Estimates for ideal, clean interfaces

* Al (001)/ZnO (11−20): estimated r²SCAN+rVV10 (remark: this method failed a lab check: a work of adhesion's change between two substrates) W_sep 1.88 J m-2
* Pm-3m TiRu(100) on Fm-3m Pd(110): estimated r²SCAN+rVV10 W_sep 5.56 J m-2
* film of TeO3 (0001) on LaBO3 (100): estimated r²SCAN+rVV10 W_sep 1.34 J m-2
* film of Ti3B4 (001) on RuO2 (110): estimated r²SCAN+rVV10 W_sep 5.83 J m-2
* film of DyH2 (111) on YB6 (111): estimated r²SCAN+rVV10 W_sep 1.7 J m-2
* P-3m1 Sb2Te(0001) on Im-3m K(111): estimated r²SCAN+rVV10 W_sep 0.91 J m-2
* Co (0001)/RuB2 (110): estimated r²SCAN+rVV10 (remark: this method has passed no lab check, and failed one on pairs that react) W_sep 4.06 J m-2
* film of Hf2S (10-12) on Ti3B4 (001): estimated r²SCAN+rVV10 W_sep 2.99 J m-2
* film of PdTe (10-10) on FeRh (110): estimated r²SCAN+rVV10 W_sep 2.15 J m-2
* film of LaN (100) on InSbS3 (001): estimated r²SCAN+rVV10 W_sep 0.71 J m-2
* P4/mmm CoPt(001) on P-31c Ti3O(10-10): estimated r²SCAN+rVV10 W_sep 4.63 J m-2
* film of β-Co (100) on cubic GaN (110): estimated r²SCAN+rVV10 (remark: this method failed a lab check: work of separation) W_sep 2.38 J m-2
* film of HoMg (110) on CoB (210): estimated r²SCAN+rVV10 W_sep 3.33 J m-2
* film of SrSn (010) on ScAlO3 (110): estimated r²SCAN+rVV10 (remark: this method failed a lab check: work of separation) W_sep 1.41 J m-2
* F-43m SiC(110) on Pnma LaCrO3(001): estimated r²SCAN+rVV10 W_sep 3.66 J m-2
* film of PtSi (011) on Ti9Se2 (010): estimated r²SCAN+rVV10 W_sep 2.27 J m-2
* P-3m1 PtTe2(0001) on I4/m Ta4N5(001): estimated r²SCAN+rVV10 W_sep 1.1 J m-2
* film of HfB12 (110) on Cu2O (110): estimated r²SCAN+rVV10 (remark: this method failed a lab check: work of separation) W_sep 2.66 J m-2
* film of ScAlO3 (110) on TcP3 (100): estimated r²SCAN+rVV10 W_sep 1.21 J m-2
* film of PrMg2 (111) on LuMg (111): estimated r²SCAN+rVV10 W_sep 1.87 J m-2
* film of Rb2PtCl6 (110) on Ag2GeS3 (100): estimated r²SCAN+rVV10 W_sep 0.2 J m-2
* film of Zr3AlN (010) on WTe2 (001): estimated r²SCAN+rVV10 W_sep 2 J m-2
* TiN(001) on ZnWO4(010) (wolframite structure): estimated r²SCAN+rVV10 (remark: this method failed a lab check: a work of adhesion's change between two substrates) W_sep 0.93 J m-2
* film of Pt3Si (11-1) on AgScO2 (0001): estimated r²SCAN+rVV10 (remark: this method failed a lab check: work of separation) W_sep 1.98 J m-2
* film of Ru (0001) on Ca2Si (001): estimated r²SCAN+rVV10 (remark: this method failed a lab check: work of separation) W_sep 2.52 J m-2
* Y(0001) on Mo5Si3(101) (W5Si3 structure): estimated r²SCAN+rVV10 (remark: this method has passed no lab check, and failed one on pairs that react) W_sep 3.55 J m-2
* P63/mmc BaAgP(0001) on P42/mnm MgH2(100): estimated r²SCAN+rVV10 W_sep 0.48 J m-2
* film of NiGe (001) on YRh2 (100): estimated r²SCAN+rVV10 W_sep 3.69 J m-2
* film of NdSF (001) on Cu3VSe4 (100): estimated r²SCAN+rVV10 W_sep 0.84 J m-2
* P-3m1 CaMg2Sb2(0001) on Fm-3m Li2Te(111): estimated r²SCAN+rVV10 W_sep 0.96 J m-2
* film of RuB2 (001) on Ni2Si (100): estimated r²SCAN+rVV10 W_sep 4.71 J m-2
* Rh (111)/Ta-terminated tungsten carbide-type TaN (10−11): estimated r²SCAN+rVV10 (remark: this method has passed no lab check, and failed one on pairs that react) W_sep 5.15 J m-2